Surrogate-model predictions

[estimated HSE06] monoclinic HfO2, As substituting for Hf next to interstitial Fe (remark: shallow levels aren't counted): thermodynamic charge transition level (0/-1) from the valence band = 3.93 eV
[ML-estimated HSE06] 4H-SiC, interstitial N in the first coordination shell of substitutional Zn on the Si site (remark: shallow levels aren't counted): ε(-1/-2) referenced to the valence band edge = 2.39 eV
[ML-predicted HSE06] wurtzite AlN, As_N-B_Al complex (remark: shallow levels aren't counted): transition level above valence band (+3/+2) = 0.61 eV
[surrogate HSE06] wurtzite GaN in P63mc, complex of an Al_Ga substitution and a Ba atom occupying a Ga site (remark: shallow levels aren't counted): E(0/-1) − E_VBM = 1.05 eV